Properties predicted by machine learning for possibly hypothetical materials:

| compound | space group | case | method | remark | result |
|---|---|---|---|---|---|
| Zn₆Si₅O₁₆ | I4̄3m, cubic | missing Zn atom (v_{Zn}) | ML-HSE06 | further charges may be stable | (0/1-) thermodynamic transition level above the valence band edge 1.26 eV |
| AgHI₂ | I4/mcm, tetragonal | Eu-on-Ag substitution (Eu_{Ag}), at the allowed chemical potentials that minimize its formation energy | ML-r2SCAN with HSE06 band edges | further charges may be stable | formation energy ΔEf with the Fermi level at the center of the bandgap 1.67 eV |
| Ta2SbC | P63/mmc | Sb migration by the vacancy mechanism, path: the easiest | ML-r2SCAN on a learned potential's paths | - | Em 1.47 eV |
| HgMn2Se4 | I41/amd | - | ML-HSE06 | - | predicted band gap 0.00 eV |
| melt-quenched amorphous 56.2Nb₂O₅-21.9TiO₂-10.9WO₃-10.9SiO₂ (mol%) | - | - | ML-r2SCAN with HSE06's shift | a learned potential made the glass; this method failed a lab check | predicted optical gap E_opt from Tauc extrapolation 4.12 eV |
| β-AlInₓGa₁₋ₓO₃ (x = 0.25)/β-Al₀.₂₅In₀.₂₅Ga₁.₅O₃ interface, coherently strained to (2̄01)-oriented β-Al₀.₇₅Ga₁.₂₅O₃ | - | - | an ML model of a dielectric-dependent hybrid + spin-orbit coupling | this method failed a lab check | conduction-band edge of β-Al₀.₂₅In₀.₂₅Ga₁.₅O₃ above that of β-AlIn₀.₂₅Ga₀.₇₅O₃ -0.53 eV |
| Ca₄N₂F | R3̄m, rhombohedral | - | ML-r2SCAN | - | ΔEf -1.67 eV atom⁻¹ |
| MgMnF₄ | Cmcm, orthorhombic | - | ML-HSE06 | - | predicted band gap 5.34 eV |
| Ba2AgBi | Amm2 | - | ML-r2SCAN+rVV10 | - | predicted band gap 0.00 eV |
| monolayer Bi₂Se₃ contacted by Pb (111) | - | - | ML-r2SCAN+rVV10 with HSE06 band edges | this method failed a lab check | n-type Schottky barrier height -0.84 eV |
| monolayer ZrSe3 on In(001) | - | - | ML-r2SCAN+rVV10 with HSE06 band edges | this method failed a lab check | n-type Schottky barrier height 0.38 eV |
| Ga₇As₅S₃ | Pmc2₁, orthorhombic | - | ML-r2SCAN+rVV10 | - | bulk modulus B 58 GPa |
| VFe₄N (0001) surface | P3m1, trigonal | - | ML-r2SCAN | - | surface energy 2.13 J m⁻² |
| CaLa on a HfO₂ substrate | - | - | ML-r2SCAN | a learned potential made the glass | work per unit area to separate the interface without relaxation 2.99 J m⁻² |
| In₀.₅Al₀.₃₇₅Ga₀.₁₂₅As/Si₀.₅₆₂₅Ge₀.₃₄₃₇₅Sn₀.₀₉₃₇₅ interface, coherently strained to (110)-oriented Al₀.₉₃₇₅Ga₀.₀₆₂₅As | - | - | ML-HSE06 + spin-orbit coupling | this method failed a lab check | conduction-band edge of Si₀.₅₆₂₅Ge₀.₃₄₃₇₅Sn₀.₀₉₃₇₅ above that of In₀.₅Al₀.₃₇₅Ga₀.₁₂₅As -0.13 eV |
| tetragonal Ga₂AsP (100) [zincblende (110)] contacted by body-centered tetragonal In (110) | - | - | ML-r2SCAN+rVV10 with HSE06 band edges | this method failed a lab check | n-type Schottky barrier height 1.21 eV |
| MgSi₂I₂Br₆ | R3̄, rhombohedral | - | ML-HSE06 | - | optical dielectric constant 3.44 |
| RhPb₂ contact on 6H-SiC (0001̄) | - | - | ML-r2SCAN | - | interfacial energy 1.06 J m⁻² |
| TaHf₂Te₃ homobilayer | - | - | ML-r2SCAN+rVV10 | this method failed a lab check | work of separation 0.426 J m⁻² |
| MnGaCl5·2H2O | Imma | - | ML-r2SCAN+U and HSE06 | - | optical dielectric constant 2.73 |
| Dy₂C₂Te (011) surface | Pnma, orthorhombic | - | ML-r2SCAN+rVV10 | - | E_vac − EF 3.16 eV |
| Li₂BeSi | P4̄3m, cubic | missing Si atom (v_{Si}) | ML-HSE06 | further charges may be stable | (1+/0) thermodynamic transition level above the valence band edge 0.37 eV |
| monolayer WSe₂ contacted by Mo (111) | - | - | ML-r2SCAN+rVV10 | - | energy per unit area to separate the interface into unrelaxed slabs 1.30 J m⁻² |
| zinc-blende ZnTe (110)/monoclinic NdCuS₂ (001) stack, coincidence cell 2 | - | - | ML-r2SCAN+rVV10 | this method failed a lab check | work of separation 0.48 J m⁻² |